Surrogate-model predictions

Q: What does ML-predicted r2SCAN+rVV10 give for lanthanum copper oxyselenide (102) (P4/nmm) with a sodium lutetium sulfide (10$\bar{1}$4) (R$\bar{3}$m) overlayer?
A: The work of separation is 1.04 J/m².